Estimated by a model fitted to DFT

| Crystal | System | Theory | Remark | Result |
|---|---|---|---|---|
| 3C-SiC | one Cl atom in place of a host C atom as a nearest neighbour of Al substituting for Si | surrogate HSE06 | shallow levels aren't counted | ε(+2/+1) referenced to the valence band edge 1.84 eV |
| polar orthorhombic HfO2 | Fe substituting for Hf and an empty Hf lattice site on neighbouring sites | ML-predicted HSE06 | - | energy released by the reaction Fe_Hf(+1) + v_Hf(0) → Fe_Hf–v_Hf(+1) 0.48 eV |
| α-Al2O3 | single Na interstitial next to Zr on the Al sublattice | surrogate HSE06 | - | binding energy with pair and constituents neutral 1.89 eV |
| c-Si | complex of a Co_i interstitial and a Na_i interstitial | ML-predicted HSE06 | shallow levels aren't counted | thermodynamic charge transition level (+2/+1) from the valence band 0.71 eV |
| wurtzite GaN | first-neighbour pair formed by Mn at an interstitial site and Y on the Ga sublattice | ML-HSE06 | shallow levels aren't counted | +2/+1 charge-state transition energy above the VBM 1.62 eV |
| monoclinic ZrO2 | complex of Cl substituting for O and a W_Zr substitution | ML-estimated HSE06 | - | binding energy in the neutral charge state 0.87 eV |